Approximate values from a learned model for known or invented materials (not simulated directly)

With ML-HSE06 + spin-orbit coupling, we obtain for the InxAl1−xAs (x = 0.125)/GaAs1−xPx (x = 0.1875) heterojunction, coherently strained to (001)-oriented In0.1875Al0.8125As (remark: this method failed a lab check) a VBO (In0.125Al0.875As − GaAs0.8125P0.1875) of -0.51 eV. With ML-DFT (r2SCAN), we obtain for a Mg2Er contact to AlGaN2 (10-10) an interfacial energy of -0.97 J/m^2. With ML-r2SCAN+rVV10, we obtain for Ba3Au2Zn2P4 (I4/mmm) a G of 34.0 GPa. Calculations on a (0001) slab of Sn3MoS6 (R-3) with ML-RPBE yield a hydrogen adsorption energy calculated with the RPBE functional of 0.08 eV. With ML-DFT (r2SCAN), we obtain for KBaPrWO6 (F-43m) a formation energy of -2.89 eV/atom. With ML-DFT (r2SCAN), we obtain for a (40-1) slab of Nb4N3 (C2/m) a work function of 3.25 eV. With ML-r2SCAN with HSE06 band edges, we obtain for Mg2Y on InGaP2(110) (remark: this method failed a lab check) an E_c − E_F at the interface of 0.68 eV. Calculations on LaInO3/BaSnO3 on SrTiO3(001) with an ML model of a dielectric-dependent hybrid + spin-orbit coupling (remark: this method failed a lab check) yield a CBO (BaSnO3 − LaInO3) of -2.19 eV. Calculations on Pt2AsTe (P-6m2) with ML-DFT (r2SCAN) yield a G of 24.3 GPa. With ML-hybrid DFT (HSE06), we obtain for CoNi6P2PdPt2 (C2/m) a predicted electronic band gap of 0.00 eV. With ML-r2SCAN+rVV10 with HSE06 band edges, we obtain for ML GaSe in contact with Ta2Se (remark: this method failed a lab check) an E_c − E_F at the interface of 0.50 eV. With ML-r2SCAN with HSE06 band edges, we obtain for TiIr on GaN(000-1) (remark: this method failed a lab check) an E_c − E_F at the interface of 0.70 eV. With ML-DFT (PBEsol), we obtain for LiZn3 (R32) an electron-phonon resistivity at 300 K of 9.0 micro-ohm cm. With ML-r2SCAN+rVV10 with HSE06 band edges, we obtain for TaN (10-10) (P-62m) on a layered hexagonal MgMoN2 (0001) substrate (remark: this method failed a lab check) an E_c − E_F at the interface of 1.36 eV. Calculations on a (104) slab of Hf4ZnIn3 (P4/mmm) with ML-RPBE yield a ΔE_OH* (RPBE) of -1.88 eV. With ML-r2SCAN+rVV10, we obtain for ML GaSe in contact with TaC (100) a work of adhesion W_adh for rigid separation of 0.61 J/m^2.